Estimates from a network trained on simulations for materials that may not exist (not calculations):

ML-DFT (r2SCAN) run on intermetallic Y₃Pd₄In₇ (space group C2/m, monoclinic) finished: G = 29.8 GPa
ML-DFT (r2SCAN) run on intermetallic SrNi₃Rh₂ (space group P6/mmm, hexagonal) finished: G = 61 GPa